ML-r²SCAN predicts that FrErW<sub>2</sub>O<sub>8</sub> in #15 (absolute temperature 300 K) has a lattice contribution to thermal conductivity in the isotopically pure limit of 2.5 W/(m·K). ML-HSE06 predicts that H<sub>31</sub>C<sub>24</sub>S<sub>7</sub>N<sub>9</sub> in #1 has a predicted energy band gap of 2.6 eV. ML-r²SCAN predicts that the (111) Sr<sub>7</sub>CeAl<sub>16</sub>Pd<sub>14</sub>Rh<sub>2</sub> surface in #129 has a vacuum work function of 3.4 eV. ML-r²SCAN predicts that an Al<sub>3</sub>Ti gate electrode on amorphous Al<sub>2</sub>O<sub>3</sub>, with 2 O/nm² at the interface (remark: a learned potential made the glass; this method failed a lab check) has a metal gate effective work function of 3.7 eV. ML-r²SCAN+rVV10 gives the (-111) Cs<sub>2</sub>Zr<sub>3</sub>UMn<sub>6</sub>Te<sub>16</sub> surface in #1 a surface formation energy of 0.3 J/m². ML-HSE06 + SOC predicts that Ge0.875Sn0.125/Al0.6875Ga0.3125As on Ge0.9375Sn0.0625(001) (remark: this method failed a lab check) has an E<sub>v</sub>(Ge<sub>0.875</sub>Sn<sub>0.125</sub>) - E<sub>v</sub>(Al<sub>0.6875</sub>Ga<sub>0.3125</sub>As) of 1.1 eV. ML-HSE06 + SOC predicts that In0.5625Ga0.4375P/In0.1875Al0.125Ga0.6875Sb on Zn0.25Cd0.75Se(001) (remark: this method failed a lab check) has an E<sub>v</sub>(In<sub>0.5625</sub>Ga<sub>0.4375</sub>P) - E<sub>v</sub>(In<sub>0.1875</sub>Al<sub>0.125</sub>Ga<sub>0.6875</sub>Sb) of -1.0 eV. ML-r²SCAN+rVV10 gives Rb<sub>6</sub>SmGaSb<sub>4</sub> in #4 (temperature: 300) an average LTC at 300 K excluding isotope scattering, from r2SCAN Boltzmann transport calculations of 0.30 W/(m·K). ML-HSE06 predicts that ThSi<sub>3</sub>Ge<sub>4</sub>O<sub>12</sub> in #107 has an enthalpy of formation of -2.3 eV atom⁻¹. ML-r²SCAN gives Ba2RhAu7 in P-4m2 an enthalpy of formation of -0.5 eV atom⁻¹. ML-r²SCAN gives amorphous Sb<sub>0.57</sub>Se<sub>0.3</sub>Te<sub>0.13</sub> (remark: a learned potential made the glass) a static relative permittivity of 41. ML-r²SCAN with HSE06 band edges gives a VN/H-terminated diamond (001) stack (remark: this method failed a lab check) an E<sub>c</sub> − E<sub>F</sub> at the interface of 4.9 eV.